# Neural-network predictions

| Compound | Symmetry | Theory | Result |
|---|---|---|---|
| La7Mg2O15Ru | I4mm | ML-r2SCAN and HSE06 | optical permittivity ε_opt 4.50 |
| Ni3S4Tl2 | Fmmm | ML-DFT (r2SCAN) | high-frequency dielectric constant ε∞ (r2SCAN) 10.7 |
| H6O11Zr4 | P4_322 | ML-hybrid DFT (HSE06) | optical permittivity ε_opt 3.50 |
| MgOTeZn | R3m | ML-DFT (r2SCAN) | high-frequency dielectric constant ε∞ (r2SCAN) 5.60 |
| Br15Li3Mn4Rb4 | P-6m2 | ML-r2SCAN+U+rVV10 and PBEsol+U | optical permittivity ε_opt 3.36 |
| Ag2InLaO4 | P1 | ML-hybrid DFT (HSE06) | optical permittivity ε_opt 4.55 |
| GaMo2NaO8 | C2/c | ML-DFT (r2SCAN) | optical permittivity ε_opt 3.32 |
| Ir2K3O6 | R-3 | ML-hybrid DFT (HSE06) | optical permittivity ε_opt 8.9 |
| AsCd2P3Sn2 | C2 | ML-DFT (r2SCAN) | high-frequency dielectric constant ε∞ (r2SCAN) 11.6 |
| FeLi2O6Pu | R3 | ML-hybrid DFT (HSE06) | optical permittivity ε_opt 6.02 |
| Co3NiO8 | Cmc2_1 | ML-hybrid DFT (HSE06) | optical permittivity ε_opt 9.3 |
| KThAgAs2 | P-3m1 | ML-HSEsol | optical permittivity ε_opt 9.3 |
| Nb2AsPO10 | I4/mmm | ML-DFT (r2SCAN) | high-frequency dielectric constant ε∞ (r2SCAN) 4.32 |
| B2KRbSe4 | P4_222 | ML-DFT (r2SCAN) | optical permittivity ε_opt 4.01 |
| Ag2F14MgZr2 | C2/m | ML-hybrid DFT (HSE06) | optical permittivity ε_opt 2.56 |
| CrAgHgS3 | P63mc | ML-DFT (r2SCAN) | optical permittivity ε_opt 10.0 |